Estimated by a model fitted to DFT

Q: What does ML-predicted r2SCAN+rVV10 give for the manganese titanate (01-12)/barium fluoride (110) interface?
A: The work per unit area to separate the interface into two free surfaces is 0.82 J/m2.

Task: estimate the ML-predicted r2SCAN+rVV10 result for the niobium digermanide (10-10)/bcc tungsten (110) interface.
Answer: work per unit area to separate the interface into two free surfaces 4.04 J/m2

Q: What does ML-predicted r2SCAN+rVV10 give for the magnesium bismuthate (110)/silver indium oxide (01-12) interface?
A: The work per unit area to separate the interface into two free surfaces is 1.84 J/m2.

Q: What does ML-predicted r2SCAN+rVV10 give for Fd-3m Bi2Ir2O7(111) on Fm-3m K2SnCl6(111) (remark: this method failed a lab check: work of separation)?
A: The work per unit area to separate the interface into two free surfaces is 0.66 J/m2.

Q: What does ML-predicted r2SCAN+rVV10 give for P63/mmc Zr2N2S(0001) on R-3m Ca2Pt3O8(0001)?
A: The work per unit area to separate the interface into two free surfaces is 0.64 J/m2.

Task: estimate the ML-predicted r2SCAN+rVV10 result for the thallium (0001)/strontium disulfide (001) interface (remark: this method failed a lab check: work of separation).
Answer: work per unit area to separate the interface into two free surfaces 0.41 J/m2

Task: estimate the ML-predicted r2SCAN+rVV10 result for P4mm BaTiO3(110) on Pm-3m SrTiO3(110).
Answer: work per unit area to separate the interface into two free surfaces 3.03 J/m2

Q: What does ML-predicted r2SCAN+rVV10 give for a film of ruthenium aluminide (110) on lithium chloride (001) (remark: this method failed a lab check: a work of adhesion's change between two substrates)?
A: The reversible work per unit area to separate the interface into two free surfaces is 0.47 J/m2.

Q: What does ML-predicted r2SCAN+rVV10 give for P63/mmc MoSe2(0001) on C2/m Al2O3(100)?
A: The work per unit area to separate the interface into two free surfaces is 0.39 J/m2.

Q: What does ML-predicted r2SCAN+rVV10 give for P42/mnm MgTa2O6(101) on P-4m2 HgCdTe2(100) [zincblende (110)]?
A: The work per unit area to separate the interface into two free surfaces is 0.37 J/m2.

Q: What does ML-predicted r2SCAN+rVV10 give for the terbium vanadate (100)/gallium germanium telluride (0001) interface?
A: The work per unit area to separate the interface into two free surfaces is 0.28 J/m2.

Q: What does ML-predicted r2SCAN+rVV10 give for the boron (01-12)/strontium selenide (100) interface?
A: The work per unit area to separate the interface into two free surfaces is 0.92 J/m2.

Q: What does ML-predicted r2SCAN+rVV10 give for the titanium disilicide (010) (Fddd)/copper germanium telluride (101) interface?
A: The work per unit area to separate the interface into two free surfaces is 1.44 J/m2.

Q: What does ML-predicted r2SCAN+rVV10 give for R-3 MgTiO3(0001) on P3121 AlPO4(0001)?
A: The work per unit area to separate the interface into two free surfaces is 2.67 J/m2.

Task: estimate the ML-predicted r2SCAN+rVV10 result for P-6m2 WC(10-10) on P-3m1 Li2CeP2(0001) (remark: this method failed a lab check: work of separation).
Answer: work per unit area to separate the interface into two free surfaces 0.96 J/m2

Q: What does ML-predicted r2SCAN+rVV10 give for P-6m2 WC(10-11) on P-3m1 CaI2(0001) (remark: this method failed a lab check: work of separation)?
A: The work per unit area to separate the interface into two free surfaces is 0.43 J/m2.

Task: estimate the ML-predicted r2SCAN+rVV10 result for the monoclinic alumina (100)/sodium selenide (111) interface.
Answer: work per unit area to separate the interface into two free surfaces 0.32 J/m2

Task: estimate the ML-predicted r2SCAN+rVV10 result for the palladium (110)/molybdenum diselenide (0001) interface (remark: this method failed a lab check: work of separation).
Answer: work per unit area to separate the interface into two free surfaces 1.48 J/m2

Task: estimate the ML-predicted r2SCAN+rVV10 result for the tantalum nitride (11-20) (P-62m)/TaIr3 (110) interface.
Answer: work per unit area to separate the interface into two free surfaces 3.36 J/m2

Q: What does ML-predicted r2SCAN+rVV10 give for the PrSF (001)/perovskite calcium stannate (010) interface?
A: The work per unit area to separate the interface into two free surfaces is 1.43 J/m2.

Q: What does ML-predicted r2SCAN+rVV10 give for Pb(111) on Y2Si2O7(110) (thortveitite structure) (remark: this method failed a lab check: a work of adhesion's change between two substrates)?
A: The reversible work per unit area to separate the interface into two free surfaces is 0.46 J/m2.

Task: estimate the ML-predicted r2SCAN+rVV10 result for P63/mmc Ti2AlC(0001) on P63/mcm Y5Si3(10-10).
Answer: work per unit area to separate the interface into two free surfaces 3.31 J/m2

Task: estimate the ML-predicted r2SCAN+rVV10 result for the Ge4As2Te7 (0001)/gallium(II) sulfide (0001) interface.
Answer: work per unit area to separate the interface into two free surfaces 0.22 J/m2

Q: What does ML-predicted r2SCAN+rVV10 give for P63/mmc CrSb(0001) on R-3c Ga2O3(0001) (remark: this method failed a lab check: work of separation)?
A: The work per unit area to separate the interface into two free surfaces is 1.54 J/m2.

Q: What does ML-predicted r2SCAN+rVV10 give for P6422 TaSi2(10-10) on Fm-3m CsF(110) (remark: this method failed a lab check: work of separation)?
A: The work per unit area to separate the interface into two free surfaces is 1.26 J/m2.

Task: estimate the ML-predicted r2SCAN+rVV10 result for the Ti6Ge5 (110)/hafnium digermanide (001) interface.
Answer: work per unit area to separate the interface into two free surfaces 2.56 J/m2

Task: estimate the ML-predicted r2SCAN+rVV10 result for P63/mcm Y5Si3(10-10) on Fm-3m InTe(100).
Answer: work per unit area to separate the interface into two free surfaces 1.87 J/m2

Task: estimate the ML-predicted r2SCAN+rVV10 result for the tantalum diboride (0001)/hexagonal molybdenum ditelluride (0001) interface (remark: this method failed a lab check: work of separation).
Answer: work per unit area to separate the interface into two free surfaces 1.69 J/m2

Q: What does ML-predicted r2SCAN+rVV10 give for the V8N (100)/vanadium (100) interface?
A: The work per unit area to separate the interface into two free surfaces is 4.86 J/m2.

Q: What does ML-predicted r2SCAN+rVV10 give for the scandium diboride (11-20)/Hf2Te (100) interface?
A: The work per unit area to separate the interface into two free surfaces is 2.46 J/m2.

Task: estimate the ML-predicted r2SCAN+rVV10 result for the palladium monotelluride (10-10)/lanthanum yttrium oxide (100) interface (remark: this method failed a lab check: work of separation).
Answer: work per unit area to separate the interface into two free surfaces 0.7 J/m2

Task: estimate the ML-predicted r2SCAN+rVV10 result for the tantalum disulfide (0001)/copper tantalum telluride (110) interface (remark: this method failed a lab check: work of separation).
Answer: work per unit area to separate the interface into two free surfaces 0.5 J/m2